All results below come from a machine-learned surrogate that estimates what the named method would give; none is a calculation or measurement. Some random noise has been added.

Method: estimated r2SCAN; property: relaxed work of separation; structure: an interface holding 2.8 O atoms per square nanometre between Pb(001) and X2 oxyorthosilicate-type Y2SiO5(001) (remark: not checked against measurements); value: 1.0 J/m².
The estimated r2SCAN result for the work of separation of Ta(110) bonded to YAlO3(100) (orthorhombic perovskite structure) with B at a dose of 1.4e15 cm^-2 in between (remark: not checked against measurements) is 1.65 J/m².
[estimated r2SCAN] The best-site segregation energy (interface minus semiconductor interior) for an extra Cr atom between lattice sites at the Al (fcc)/SiGe(001) interface (remark: an idealized interface) is -2.3 eV.
The entry for an extra Zr atom between lattice sites directly beside C substituting for Ge in SiGe, ordered as zinc blende (the real alloy is random) records the estimated HSE06 defect-pair binding energy (all species neutral, positive for attraction) as about 0.2 eV.
Estimated r2SCAN segregation energy (best interface site versus semiconductor bulk, negative values favour pile-up) for an extra Ni atom between lattice sites at the Si(001) face beneath a layer of WB (relaxed from COD 9008954) (remark: an idealized interface): -2.2 eV.
The segregation energy that estimated r2SCAN assigns to the HfRh (relaxed from COD 1522742)/Ge(001) heterointerface hosting the Si-on-Ge substitution (remark: an idealized interface) is -0.9 eV.
Applied to germanium containing Cr at an interstitial site and a single Ca atom replacing Ge as nearest neighbours, estimated HSE06 gives the binding energy (energy released when two neutral defects form a neutral pair) as 1.73 eV.
The estimated r2SCAN result for the segregation energy (dopant energy at the best interface site minus that inside the semiconductor) of a single Mo interstitial at the interface of ScCo (relaxed from COD 1523971) on Si(110) (remark: an idealized interface) is -2.5 eV.
Here the pair stabilization energy (energy saved by combining two neutral defects into a neutral complex) for an extra N atom between lattice sites immediately neighbouring Co substituting for Si in SiGe, ordered as zinc blende (the real alloy is random) is given by estimated HSE06 as 1.5 eV.
This section concerns the Ge monovacancy and the vanadium-on-Si substitution on neighbouring sites in SiGe, ordered as zinc blende (the real alloy is random) (remark: all defects neutral), whose binding energy in estimated HSE06 is about 2.39 eV.
For monolayer WSe2 containing Ba substituting for W and substitutional Au on the W site as nearest neighbours, we find the estimated HSE06 pair dissociation energy (energy needed to split the neutral pair into isolated neutral defects) to be 1.1 eV.
Our estimated r2SCAN estimate of the bulk-to-interface transfer energy (dopant energy at the best interface site minus that in the semiconductor) for B at an interstitial site placed at the NiGe-on-Si(111) interface (remark: an idealized interface) is about -3.4 eV.
The association energy (energy released on pairing, with all species neutral) that estimated HSE06 assigns to the Au-on-Si substitution in the first coordination shell of the Se_Si substitutional defect in silicon is 1.8 eV.
As for Al2O3 (R-3c) with Mo substituting for Al sitting right next to As occupying one O site, the neutral-pair binding energy with estimated HSE06 comes out at 1.8 eV.
If you need the interface segregation energy (referenced to the dopant inside the semiconductor, negative if the best interface site attracts it) for an interstitial Pd atom where Zr5Ge3 (Mn5Si3 type) meets Si(001) (remark: an idealized interface), estimated r2SCAN gives -1.84 eV.
In this work, the relaxed work of separation for the Sn(100)/FeB-type TiSi(210) interface with O at a dose of 9.6e14 cm^-2 (remark: not checked against measurements) at the estimated r2SCAN level is about 0.2 J/m2.
We report the estimated r2SCAN+rVV10 work of separation (relaxed, with the impurity staying on whichever surface gives the lower energy) for an overlayer of CoAl(110) on TiSi2(111) (C54 structure) with a sheet density of 4.5e14 F atoms per cm² at the buried interface (remark: this method has passed no lab check, and failed one on pairs that react) as 2.37 J/m2.
